ML-r²SCAN with HSE06's shift predicts that amorphous Ga10Se90 (remark: a learned potential made the glass; this method failed a lab check) has an estimated E_Tauc of 1.35 eV.

ML-r²SCAN+rVV10 with HSE06 band edges predicts that a hexagonal AgCoO2(0001)/InSe(0001) (P63/mmc) junction has a band offset VBM(AgCoO2) − VBM(InSe) of -0.01 eV.

ML-r²SCAN+rVV10 gives the cubic CdSe(110)/t-HfO2(001) interface, fit 3 (remark: this method failed a lab check) a work of separation of 0.47 J/m^2.

ML-HSE06 + SOC gives the Al0.9375Ga0.0625As0.8125P0.1875–Al0.4375Ga0.5625As0.8125Sb0.1875 heterointerface, strained to AlAs0.875Sb0.125 (001) (remark: this method failed a lab check) a band offset VBM(Al0.9375Ga0.0625As0.8125P0.1875) − VBM(Al0.4375Ga0.5625As0.8125Sb0.1875) of -0.57 eV.

ML-DFT (r2SCAN) predicts that the Bi–Zn exchange defect in Ir5ZnBi2B2 (P4/mbm, tetragonal) (charge: 0) has a formation energy of a close antisite pair of 1.36 eV.

ML-DFT (r2SCAN) predicts that BaBeSi3O8 (P-1, triclinic) (at a temperature of 300 K) has an isotope-pure lattice thermal conductivity (LTC) of 3.22 W/mK.

ML-DFT (r2SCAN) gives CsSc3Ru2Sn (P4/nmm, tetragonal) an incompressibility of 33.7 GPa.

ML-PBEsol + SOC gives Cr3CuMo3Ir (Cmc21, orthorhombic) a resistivity ρ at 300 K of 58 μΩ·cm.

ML-DFT (r2SCAN) gives the (101) face of Ga24HfZr5O48 (P2/m, monoclinic) a valence band maximum below the vacuum level of 7.69 eV.

ML-DFT (r2SCAN) gives Ba3Eu9Zn4Cu9Pd3 (Cmm2, orthorhombic) a plasma energy of 1.85 eV.

ML-r²SCAN+rVV10 with HSE06 band edges predicts that Al_Hg in ordered Mg0.5Hg0.5Te (P-4m2, tetragonal) (growth conditions most conducive to defect formation) (remark: further charges may be stable) has a formation energy ΔEf with the Fermi level at the center of the bandgap of -0.05 eV.

ML-r²SCAN with HSE06 band edges predicts that a Pt2Ga3/AlN(0001) Schottky junction (remark: this method failed a lab check) has an Ec − EF at the interface of 2.90 eV.

ML-DFT (r2SCAN) predicts that the (100) face of FrLaSSe (F-43m, cubic) has a valence band maximum below the vacuum level of 4.26 eV.

ML-DFT (r2SCAN) predicts that Y2Te2S (R-3m, rhombohedral) has an electronic dielectric constant of 7.37.

ML-hybrid DFT (HSE06) gives Zn_Te in ordered Cd0.5Zn0.5Te (I-42d, tetragonal) (remark: further charges may be stable) a transition level ε(0/+) measured from the VBM of 0.93 eV.

ML-RPBE predicts that the (061) face of PdIrO4 (Cmmm, orthorhombic) has a RPBE-calculated adsorption energy E_ads for OH of 0.83 eV.

ML-DFT (r2SCAN) gives Ca3Zn4CuSi4Ir4 (F-43m, cubic) an E_form of -0.56 eV per atom.

ML-r²SCAN+rVV10 gives the (10-11) surface of Ir3Te8 (R-3) a surface energy γ of 0.84 J/m^2.

ML-r²SCAN+rVV10 gives 2L-Zn3In2S6 (remark: this method failed a lab check) a work of separation of 0.501 J/m^2.

ML-hybrid DFT (HSE06) predicts that CsUH2Br8 (P-1, triclinic) has an estimated electronic band gap of 2.95 eV.

ML-DFT (r2SCAN) gives Cu2TaO3 (Pmn21, orthorhombic) a plasma energy of 2.80 eV.

ML-DFT (r2SCAN) gives Mg3Sc10Al12Sn6Au4 (Pnma, orthorhombic) a shear modulus of 55 GPa.

ML-DFT (r2SCAN) gives ZnMoSiN4 (P4122, tetragonal) an E_form of -0.45 eV per atom.

ML-r²SCAN+rVV10 with HSE06 band edges predicts that Fm-3m SnTe(111) on R-3c Al2O3(01-12) has a band offset VBM(SnTe) − VBM(Al2O3) of 4.34 eV.